Compound; Space group; System; Theory; Remark; Result
trigonal C2Sb2Te; P-3; -; ML-r²SCAN+rVV10; -; volume per atom 24.0 Å3/atom
Y(C2N3)(CN2); Pnma; -; ML-r²SCAN+rVV10 shifted to the HSE06 gap; -; 589 nm absorption coefficient due to k-conserving transitions 0.0 per μm
NbV4Mo3; Pmmm; -; ML-r2SCAN; -; cohesive energy 5.33 eV atom⁻¹
hexagonal HfB2 (10-11)/trigonal AlPO4 (0001) interface; -; -; ML-r²SCAN+rVV10; -; interfacial dipole shift -1.35 eV
tetragonal TcNiAs; P4/nmm; -; ML-r2SCAN; -; ε1 at 633 nm 2.1
rhombohedral Sc4RhPd2; R-3m; -; ML-r2SCAN; -; reflectance at 450 nm 35.5 %
MoFeRu2; P4/mmm; -; ML-r2SCAN; -; magnetic energy difference ΔE = E_other − EFM (lowest-energy other order) -28 meV per magnetic atom
monoclinic GaWN3; C2/c; at 300 K; ML-r2SCAN; -; four-phonon percentage of the total scattering rate of heat-carrying phonons 6.6
GaAs0.4375P0.5625/AlP heterojunction on GaAs(110); -; -; ML-HSE06 + SOC; -; predicted bandgap of the second layer 2.03 eV
cubic ThCoTe; F-43m; -; ML-r2SCAN; -; max. thickness-shear k² 2.5 %
monoclinic Mn7Co3Ni7As15; Pm; -; ML-r2SCAN; -; CIELAB lightness 76.8
monoclinic Na2CaThSe4; P2/m; -; ML-r²SCAN + SOC; -; SOC-induced spin-splitting parameter α (conduction band) 0.0000 eV Å
Re (0001)/TaB (111) (CrB type); -; -; ML-r²SCAN+rVV10; this method failed a lab check; metal–substrate work of adhesion Wa (not exceeding 2σ_metal) 5.3 J/m^2
monoclinic Y2NiPtO6; P21/c; -; ML-r²SCAN+U; -; ΔHf (incl. SOC) -2.50 eV atom⁻¹
trigonal Mg2GeSiAs4; P31m; -; ML-r2SCAN; -; square of the maximum thickness-mode electromechanical coupling factor 0.34 %
triclinic Sr3Ca2GeP2; P-1; -; ML-r2SCAN; -; highest polar LO phonon frequency 285 cm^-1